According to an ML model of the study of a defect (r2SCAN, against HSE06's band edges), interstitial H in ZnO in Fm-3m (remark: further charges may be stable) has an E_form (mid-gap Fermi level, growth conditions favoring the defect) of 0.83 eV.